Surrogate-model predictions

ML-predicted r2SCAN+rVV10 gives the Pd3Sn(100)/Gd3BiO3(100) interface (remark: this method failed a lab check: work of separation) an ideal work of separation (W_sep) of 2.43 J/m^2. ML-predicted r2SCAN+rVV10 predicts that the 1T'-MoTe2(001)/YPO4(100) interface (remark: this method failed a lab check: work of separation) has an ideal work of separation (W_sep) of 0.37 J/m^2. ML-predicted r2SCAN+rVV10 predicts that the Os(0001)/YSb(100) interface has an ideal work of separation (W_sep) of 2.54 J/m^2. ML-predicted r2SCAN+rVV10 gives the Ac(111)/AgGaSe2(101) interface (remark: this method failed a lab check: work of separation) an ideal work of separation (W_sep) of 1.85 J/m^2. ML-predicted r2SCAN+rVV10 gives the PrPt2(100)/In4Se3(010) interface (remark: this method failed a lab check: work of separation) an ideal work of separation (W_sep) of 1.53 J/m^2. ML-predicted r2SCAN+rVV10 predicts that the SrSn2As2(0001)/Mg3NF3(100) interface (remark: this method failed a lab check: work of separation) has an ideal work of separation (W_sep) of 0.29 J/m^2. ML-predicted r2SCAN+rVV10 predicts that the TiSi2(021) [Cmcm]/NiAl(110) interface has an ideal work of separation (W_sep) of 2.57 J/m^2. ML-predicted r2SCAN+rVV10 gives Pm-3m NdZn(100) on P63mc GaN(10-10) (remark: this method failed a lab check: work of separation) an ideal work of separation (W_sep) of 2.45 J/m^2.